Estimates for ideal, clean interfaces

surrogate r2SCAN+rVV10 predicts that the Pt(111)/SrCaSi(001) interface (remark: this method failed a lab check: work of separation) has a work of separation W_sep of 3.27 J/m2.

surrogate r2SCAN+rVV10 gives the cubic TaN(100)/GdSb(100) interface a work of separation W_sep of 1.96 J/m2.